# Estimates from a network trained on simulations for possibly hypothetical materials

We ran ML-r2SCAN on Pt9Zn2As [I4/mmm] and found that its formation energy is -0.3 eV per atom.
We ran ML-r2SCAN on Fe5Rh4Ga2 [P-1] and found that its formation energy is -0.3 eV per atom.
We ran ML-r²SCAN+rVV10 on Bi3Se2 [I4/mmm] and found that its formation energy is -0.2 eV per atom.
When Fe3Sn3GeP2O3 [P212121] is calculated with ML-r2SCAN, the formation energy is -0.7 eV per atom.
We ran ML-HSE06 on Mg3Si2Ni4O14 [Pbca] and found that its formation energy is -1.9 eV per atom.
We ran ML-r²SCAN+rVV10 on NbP2NCl12 [I-4m2] and found that its formation energy is -1.1 eV per atom.
When Rb3KAu3Br [R-3m] is calculated with ML-HSEsol, the formation energy is -0.7 eV per atom.
We ran ML-r2SCAN on Y3Zr3Al4Ga3Ir2Pt [Fm-3m] and found that its formation energy is -0.9 eV per atom.
We ran ML-r²SCAN+U on LaYWO6 [P1] and found that its formation energy is -3.3 eV per atom.
When NaNi2Bi [Cmcm] is calculated with ML-r²SCAN+rVV10, the formation energy is 0.0 eV per atom.
We ran ML-r²SCAN+rVV10 on C18H16CoI6O2Se2 [P-1] and found that its formation energy is -0.1 eV per atom.
When Rh2PbSe4O10 [P6322] is calculated with ML-rev-vdW-DF2, the formation energy is -0.9 eV per atom.
When RhPt2Ga6 [Immm] is calculated with ML-r2SCAN, the formation energy is -0.6 eV per atom.
We ran ML-r2SCAN on Co2CrPd [Fm-3m] and found that its formation energy is 0.2 eV per atom.
We ran ML-r2SCAN on TaNb10AlGa3Co [Amm2] and found that its formation energy is -0.2 eV per atom.
We ran ML-r2SCAN on Y4C2Cl5 [Immm] and found that its formation energy is -1.9 eV per atom.
We ran ML-r2SCAN on Cr3NiP2 [Pmc21] and found that its formation energy is -0.5 eV per atom.
We ran ML-r2SCAN on NaRbRhF5 [C2/c] and found that its formation energy is -2.5 eV per atom.
When Pt2As [P-62m] is calculated with ML-r2SCAN, the formation energy is -0.1 eV per atom.
We ran ML-r2SCAN on LaGePPd3S5 [Pmc21] and found that its formation energy is -0.9 eV per atom.
When Ra2CuMoO6 [Fm-3m] is calculated with ML-HSE06, the formation energy is -2.1 eV per atom.
We ran ML-r²SCAN+rVV10 on Gd2ScAlO6 [P31m] and found that its formation energy is -3.7 eV per atom.
When Ca7Ce8Re8AlH48 [R3m] is calculated with ML-r2SCAN, the formation energy is -0.6 eV per atom.
When H2MgO4 [P2/c] is calculated with ML-r2SCAN, the formation energy is -1.3 eV per atom.
When Y2ThSb6S14 [C2] is calculated with ML-rev-vdW-DF2, the formation energy is -0.9 eV per atom.
When K2Zn2O3 [P21/c] is calculated with ML-r2SCAN, the formation energy is -1.6 eV per atom.
When Hf2TiB6 [P6/mmm] is calculated with ML-r2SCAN, the formation energy is -1.1 eV per atom.
When Ba3Sr3CrO8 [P21] is calculated with ML-r²SCAN+U+rVV10, the formation energy is -2.9 eV per atom.
We ran ML-r2SCAN on Ti4MoSi [F-43m] and found that its formation energy is -0.3 eV per atom.
We ran ML-r2SCAN on Ba5Ag2Au5 [C2/m] and found that its formation energy is -0.6 eV per atom.
When Li2MgUS4 [R3] is calculated with ML-r2SCAN, the formation energy is -1.7 eV per atom.
When SrLa9Ag5Pt [R3m] is calculated with ML-r2SCAN, the formation energy is -0.3 eV per atom.